- TaSi2 (10-10) (P6422)/Bi4Ge3O12 (110) (I-43d) Schottky contact: ML-r²SCAN+rVV10 with HSE06 band edges (remark: this method failed a lab check) electron barrier 1.59 eV
- Al (110) (Fm-3m)/Cu2MgSiSe4 (010) (Pmn21) Schottky contact: ML-r²SCAN+rVV10 with HSE06 band edges (remark: this method failed a lab check) electron barrier 0.85 eV